Surrogate-model predictions

CoGe(100) [C2/m]/MgNb2O6(110) [Pbcn] stack | ML-r2SCAN+rVV10 (remark: this method failed a lab check: work of separation) | ideal work of separation 1 J/m^2
CuBS2(101) [I-42d]/BaAu2O4(101) [I4_1/a] stack | ML-r2SCAN+rVV10 | ideal work of separation 0.8 J/m^2
NdPt2(111) [Fd-3m]/Mo5Si3(110) [I4/mcm] stack | ML-r2SCAN+rVV10 | ideal work of separation 3.5 J/m^2
InSb(110) [F-43m]/Sb2S3(100) [Pnma] stack | ML-r2SCAN+rVV10 | ideal work of separation 0.2 J/m^2
HfW2(110) [Fd-3m]/MgB2(10-11) [P6/mmm] stack | ML-r2SCAN+rVV10 | ideal work of separation 4.2 J/m^2
Nb5Se4(100) [I4/m]/Co2AlSi2(01-11) [P-3m1] stack | ML-r2SCAN+rVV10 | ideal work of separation 0.8 J/m^2
KPrS2(10-14) [R-3m]/ZnSnSb2(110) [I-42d] stack | ML-r2SCAN+rVV10 | ideal work of separation 0.5 J/m^2
Ti2N(110) [P4_2/mnm]/ScVO4(100) [I4_1/amd] stack | ML-r2SCAN+rVV10 (remark: this method failed a lab check: work of separation) | ideal work of separation 3.2 J/m^2
Ccce AuSn4(001) on Im-3m W(111) | ML-r2SCAN+rVV10 | ideal work of separation 3.1 J/m^2
P-3m1 Ba3MgNb2O9(11-20) on Fd-3m Ge(110) | ML-r2SCAN+rVV10 | ideal work of separation 1.2 J/m^2
LaS(100) [Fm-3m]/YF3(010) [Pnma] stack | ML-r2SCAN+rVV10 (remark: this method failed a lab check: work of separation) | ideal work of separation 0.8 J/m^2
TiAlN2(110) [P4/mmm] [rock salt (100)]/YCuO2(11-20) [P6_3/mmc] stack | ML-r2SCAN+rVV10 (remark: this method failed a lab check: work of separation) | ideal work of separation 1.7 J/m^2
Ag(111) [Fm-3m]/Ti4O5(101) [I4/m] stack | ML-r2SCAN+rVV10 | ideal work of separation 2.2 J/m^2
Ti2AlN(0001) [P6_3/mmc]/Pd(110) [Fm-3m] stack | ML-r2SCAN+rVV10 | ideal work of separation 5.4 J/m^2
PtSn(10-10) [P6_3/mmc]/Rh(110) [Fm-3m] stack | ML-r2SCAN+rVV10 | ideal work of separation 3.3 J/m^2
R-3c PrAlO3(10-14) on Pnma GeSe(001) | ML-r2SCAN+rVV10 | ideal work of separation 0.5 J/m^2
ZnSiAs2(110) [I-42d]/ZnSnP2(110) [I-42d] stack | ML-r2SCAN+rVV10 | ideal work of separation 1.9 J/m^2
CoGe2(110) [Cmce]/Ti2O(10-10) [P-3m1] stack | ML-r2SCAN+rVV10 | ideal work of separation 4.5 J/m^2
NbPd3(112) [I4/mmm]/CaAg(010) [Cmcm] stack | ML-r2SCAN+rVV10 | ideal work of separation 2.3 J/m^2
Pm-3m MgPd(110) on P63/mcm Ta5N6(0001) | ML-r2SCAN+rVV10 | ideal work of separation 2.7 J/m^2
Re(0001) bonded to V2O5(001) (shcherbinaite structure) | ML-r2SCAN+rVV10 (remark: this method failed a lab check: a work of adhesion's change between two substrates) | ideal work of separation 1.5 J/m^2
TaMoN(001) [P4/nmm]/CsAgO(110) [I4/m] stack | ML-r2SCAN+rVV10 (remark: this method failed a lab check: work of separation) | ideal work of separation 0.8 J/m^2
CuS2(110) [Pa-3]/CdTe(110) [F-43m] stack | ML-r2SCAN+rVV10 (remark: this method failed a lab check: work of separation) | ideal work of separation 0.3 J/m^2
Cu2SiS3(010) [Cc]/CoO(100) [Fm-3m] stack | ML-r2SCAN+rVV10 | ideal work of separation 0.8 J/m^2